Estimates for ideal, clean interfaces

1. P42/mnm IrO2(110) on Fm-3m BaF2(110): ML-r²SCAN+rVV10 (remark: this method failed a lab check: work of separation) W_sep 1 J/m²
2. I4/mmm Th2N2Te(101) on R-3m NaYS2(0001): ML-r²SCAN+rVV10 W_sep 1.34 J/m²
3. Be(0001) coating on Si-terminated Mo3Si(110) (A15 type): ML-r²SCAN+rVV10 (remark: this method has passed no lab check, and failed one on pairs that react) W_sep 2.78 J/m²
4. film of Fd-3m LaPt2(110) on R-3m Ba3V2O8(01-12): ML-r²SCAN+rVV10 (remark: this method failed a lab check: work of separation) W_sep 1.32 J/m²
5. film of Fm-3m Ni(111) on Cmcm TiSi2(001): ML-r²SCAN+rVV10 W_sep 4.2 J/m²
6. P63/mmc Pt2Si3(0001) on P6/mmm SrPd5(10-10): ML-r²SCAN+rVV10 W_sep 3.99 J/m²
7. film of P4_2/mnm CoGa3(001) on P-3m1 Zr5Te6(10-11): ML-r²SCAN+rVV10 W_sep 1.67 J/m²
8. film of I4/mcm Ir3Si(110) on Im-3m V(110): ML-r²SCAN+rVV10 W_sep 6.63 J/m²
9. film of Fddd TiSi2(111) on Imm2 Cu2SnTe3(010): ML-r²SCAN+rVV10 W_sep 0.93 J/m²
10. film of P6/mmm LaCu2(10-11) on Im-3m Na(111): ML-r²SCAN+rVV10 W_sep 0.93 J/m²
11. film of P-3m1 CaCd2Sb2(01-11) on P-4m2 CdZnTe2(001) [zincblende (100)]: ML-r²SCAN+rVV10 W_sep 0.28 J/m²
12. R-3 CaPdF6(11-20) on C2 BaTi2O5(001): ML-r²SCAN+rVV10 W_sep 0.78 J/m²